- PbHfO$_3$–KNbO$_3$ heterointerface grown on KTaO$_3$(001): an ML model of a dielectric-dependent hybrid+SOC (remark: this method failed a lab check) band offset VBM(PbHfO$_3$) − VBM(KNbO$_3$) 0.7 eV
- monoclinic Bi (C2/m), single selenium impurity atom: ML-r2SCAN+rVV10 enthalpy of solution from the pure element -0.2 eV
- PuCu4Ga (Cmmm): ML-r²SCAN Drude plasma frequency 3.4 eV
- monoclinic CaAl$_2$Cl$_8$ (P2/c): ML-r2SCAN+rVV10 modulus of rigidity (G) 6 GPa
- Rb3NaSc2Cl9 (P-3m1): ML-HSE predicted energy gap 0.0 eV
- In$_{0.1875}$Al$_{0.75}$Ga$_{0.0625}$As$_{0.1875}$P$_{0.8125}$–In$_{0.625}$Al$_{0.3125}$Ga$_{0.0625}$P heterointerface grown on GaAs(001): ML-HSE06+SOC (remark: this method failed a lab check) band offset VBM(In$_{0.1875}$Al$_{0.75}$Ga$_{0.0625}$As$_{0.1875}$P$_{0.8125}$) − VBM(In$_{0.625}$Al$_{0.3125}$Ga$_{0.0625}$P) -0.1 eV
- Mg(0001)/RuGe(100) interface: ML-r2SCAN+rVV10 with HSE06 band edges (remark: this method failed a lab check) n-type SBH 0.3 eV
- rhombohedral Ce$_3$C$_2$Cl$_2$ (R$\bar{3}$m): ML-r2SCAN+D4 compression modulus 44 GPa
- monoclinic LaP$_2$ (P2$_1$/c): ML-r2SCAN+rVV10 mean linear CTE at 300 K 9 ppm/K
- Hf6IrGa2 (I4/mcm): ML-r²SCAN formation energy per atom -0.5 eV atom⁻¹
- InAs0.1875P0.8125/Al0.625Ga0.375As0.5Sb0.5 on InP(001): ML-HSE06+SOC (remark: this method failed a lab check) band offset VBM(InAs$_{0.1875}$P$_{0.8125}$) − VBM(Al$_{0.625}$Ga$_{0.375}$As$_{0.5}$Sb$_{0.5}$) -0.4 eV
- (010)-oriented monoclinic Ca$_2$GdRuO$_6$ surface (C2/m), from the bulk band edges: ML-HSE IP 6.0 eV
- triclinic NiV$_2$O$_6$, Vac$_{\mathrm{Ni}}$ migration, ion charge: 2, path: the easiest: ML-HSE06 on a learned potential's paths barrier height for migration 1.4 eV
- glassy Al$_{0.64}$Hf$_{0.19}$Si$_{0.17}$O$_{0.754}$N$_{0.617}$: ML-r²SCAN (remark: a learned potential made the glass) low-frequency dielectric constant 12
- amorphous La$_{0.9}$Hf$_{0.1}$O$_{0.94}$N$_{0.4}$ gate dielectric on SiGe: ML-r2SCAN with hybrid band edges (remark: a learned potential made the glass; this method failed a lab check) ΔE$_c$ (La$_{0.9}$Hf$_{0.1}$O$_{0.94}$N$_{0.4}$ minus SiGe) 1.2 eV
- glassy Te$_8$Sb$_5$Se$_{87}$: an ML model of a learned potential density 4.4 g/cm3
- tetragonal AgIn$_3$P$_2$Se$_2$ (P$\bar{4}$m2), carbon replacing phosphorus (C$_{\mathrm{P}}$): ML-DD-RSH-CAM (remark: further charges may be stable) trap level E$_t$ − E$_v$ (0/-) 0.1 eV
- SrF$_2$(110) grown on zinc-blende BN(100): ML-r2SCAN+rVV10 with HSE06 band edges band offset VBM(SrF$_2$) − VBM(BN) -4.9 eV
- two-layer FrRe$_2$O$_4$H$_7$ slab: ML-r2SCAN+rVV10 (remark: this method failed a lab check) reversible work of separation per unit interface area 0.42 J/m²
- (100)-oriented tetragonal PrAuIn$_5$ surface (P4/mmm): ML-r²SCAN E$_{surf}$ 0.7 J/m²
- cubic Ga$_4$Sb$_3$As (P$\bar{4}$3m), carbon at an interstitial site (C$_{\mathrm{i}}$), in the growth that favours it most: ML-r2SCAN+rVV10 with HSE06 band edges (remark: further charges may be stable) defect formation energy at mid-gap 4.1 eV
- HfS$_2$(0001) grown on rhombohedral Al$_2$O$_3$(01$\bar{1}$2): ML-r2SCAN+rVV10 with HSE06 band edges band offset VBM(HfS$_2$) − VBM(Al$_2$O$_3$) 1.2 eV
- Ga3Al on amorphous HfSiO4: ML-r²SCAN (remark: a learned potential made the glass; this method failed a lab check) effective work function 4.1 eV
- (010)-oriented monoclinic ZrPS surface (Cm): ML-RPBE E$_{ad}$ of N using RPBE 0.6 eV
- film of TiAl(101) on CaO(001): ML-r2SCAN+rVV10 with HSE06 band edges n-type SBH 1.6 eV
- ReFe (Pm-3m), (111) surface: ML-r²SCAN E$_{surf}$ 2.9 J/m²
- trigonal Li$_3$Zr$_2$Ga$_4$ (P$\bar{3}$m1): ML-r²SCAN ρ(300 K) 38 μΩ-cm
- (01$\bar{1}$1)-oriented trigonal ScHfTaO$_6$ surface (P321): ML-r²SCAN IP 7.1 eV
- CoTaSi2 (R32): ML-r²SCAN formation energy per atom -0.4 eV atom⁻¹
- (001)-oriented tetragonal Mg$_5$HgSe surface (P4/mmm): ML-RPBE E$_{ad}$ of O using RPBE -1.7 eV
- orthorhombic Co$_2$O$_3$F (Cmcm): ML-r2SCAN+U formation energy per atom -1.2 eV atom⁻¹
- Sr3Ag2Sn (Cmmm): ML-r²SCAN mean linear CTE at 300 K 20 ppm/K